Estimated by a model fitted to DFT

According to ML-HSE06, interstitial S (S_i) diffusion in LaAlO3 in R-3c, no. 167 (rhombohedral, charge state +2) has a migration barrier of 1.81 eV.
At the ML-HSE06 level, interstitial C (C_i) diffusion in Al2O3 in R-3c, no. 167 (corundum, charge state 0) shows a migration barrier of 2.68 eV.
According to ML-predicted HSE06, interstitial Ge (Ge_i) diffusion in LiTaO3 in R3c, no. 161 (rhombohedral, charge state 0) has a migration barrier of 0.7 eV.
At the ML-r2SCAN level, interstitial Mo (Mo_i) diffusion in InGaAs2 in P-4m2, no. 115 (ordered zinc-blende, charge state +1) shows a migration barrier of 0.64 eV.
According to ML-estimated r2SCAN, vacancy-mediated Sc diffusion on the Ca sublattice in CaF2 in Fm-3m, no. 225 (fluorite-type, charge state -1) has a migration barrier of 2.55 eV.
According to ML-estimated HSE06, vacancy-mediated Y diffusion on the Be sublattice in BeO in P63mc, no. 186 (wurtzite, charge state -1) has a migration barrier of 2.51 eV.
At the ML-r2SCAN level, interstitial Sb (Sb_i) diffusion in ZrO2 in P42/nmc, no. 137 (tetragonal, charge state -1) shows a migration barrier of 1.04 eV.
According to surrogate r2SCAN, vacancy-mediated Cl diffusion on the O sublattice in Y3Al5O12 in Ia-3d, no. 230 (garnet, charge state +3) has a migration barrier of 1.99 eV.
According to ML-estimated r2SCAN, vacancy-mediated Nb diffusion on the Zn sublattice in ZnO (charge state -2) has a migration barrier of 1.4 eV.
At the surrogate HSE06 level, interstitial Mn (Mn_i) diffusion in GaN (charge state +3) shows a migration barrier of 1.37 eV.
According to estimated HSE06, interstitial N (N_i) diffusion in HfO2 in P21/c, no. 14 (monoclinic, charge state +3) has a migration barrier of 1.97 eV.
According to ML-HSE06, vacancy-mediated Li diffusion on the Ga sublattice in GaP (charge state -5) has a migration barrier of 1.84 eV.